# Machine-learning estimates for materials that may not exist (not simulated directly)

| crystal | symmetry | system | theory | remark | result |
|---|---|---|---|---|---|
| SrHf2B2O8 | Pnma | - | ML-r²SCAN | - | static dielectric constant 13.2 |
| rhombohedral Zr | R-3m | tin dissolved at low concentration | ML-r2SCAN+rVV10 | - | heat of solution from its element -1.24 eV |
| Sn₃Ta/a-SiO₂ interface | - | - | ML-r²SCAN | a learned potential made the glass | unrelaxed work of separation 0.07 J/m² |
| Mg45Al15V3Co | I-4 | V and Mg on each other's sites, charge: 0 | ML-r²SCAN | - | energy to exchange two nearby atoms 0.41 eV |
| MnGa(001) [P4/mmm]/NbGa₃(001) [I4/mmm] | - | - | ML-r2SCAN+rVV10 | this method failed a lab check | work of separation 3.81 J/m² |
| stack with a mixed oxide of thallium (50%) and tellurium (50%) between amorphous SiO₂ and amorphous HfO₂ | - | - | ML-r²SCAN | a learned potential made the glass; this method failed a lab check; the HfO2 is largely crystalline | threshold shift -1.043 V |
| melt-quenched amorphous Si₀.₇₇Sc₀.₁₉Ta₀.₀₄O₁.₉₃ | - | - | ML-r²SCAN | a learned potential made the glass | formation energy -3.03 eV/atom |
| monoclinic Cu₃CrSc₄Se₄S₆ | P2₁/c | - | ML-HSEsol | - | formation energy -1.40 eV/atom |
| SnONH | C2/m | - | ML-r2SCAN+rVV10, quasi-harmonic to first order | - | mean linear thermal expansion at 300 K by r2SCAN 6.6 10⁻⁶/K |
| MoSSe monolayer (S side down) in contact with cadmium(0001) | - | - | ML-r2SCAN+rVV10 with HSE06 band edges | this method failed a lab check | electron barrier 0.17 eV |
| tetragonal PdRuLaSb₂ | P4/nmm | - | ML-HSE06 | - | predicted band gap 0.00 eV |
| film of silver bromide (100) [Fm-3m] on strontium metatantalate (001) [Pnma], fit 2 | - | - | ML-r2SCAN+rVV10 with HSE06 band edges | - | valence offset (film less substrate) 2.07 eV |
| melt-quenched amorphous Te₀.₇₉Sb₀.₀₈Ge₀.₀₇Se₀.₀₆ | - | - | an ML model of a learned potential | - | density 5.68 g/cm³ |
| triclinic PdNaK₂F₆ | P-1 | sodium self-interstitial, in the growth that favours it most | ML-r2SCAN with HSE06 band edges | further charges may be stable | formation energy with Fermi level in mid gap 1.07 eV |
| monoclinic Sn₂Sb₂Se₅(001) surface | P2₁ | - | ML-r²SCAN | - | ionization energy 5.15 eV |
| rhombohedral GaGeCN(01-18) surface | R3m | - | ML-r²SCAN | - | ionization energy 5.40 eV |